These calculated values have been blurred a little, so none is exact.

For reference, the approximate hybrid DFT (HSE06) metastable (−1/0) CTL above the VBM for the Li(Zn)–V(O) center in monoclinic IGZO (P2/m, #10, ordered alloy structure) is 2.75 eV.
Approximate PBE0 predicts the metastable (+1/+2) CTL above the VBM for C on O's site in alpha-Al2O3 (R-3c) to be 3.04 eV.
Property: metastable (+3/+4) CTL above the VBM; system: the C(O)–La(Zr) center in m-zirconium dioxide; approximate hybrid DFT (HSE06) value: about 2.20 eV.
The metastable (−2/−1) CTL above the VBM obtained with approximate DFT (r2SCAN) for the N(O)–Y(Zr) center in monoclinic ordered Hf0.5Zr0.5O2 (Pc, #7, ordered alloy structure) is about 1.59 eV.
Approximate hybrid DFT (HSE06) metastable (−2/−1) CTL above the VBM for the C(O)–Ti(Hf) center in monoclinic hafnia (P2_1/c, #14): 2.5 eV.
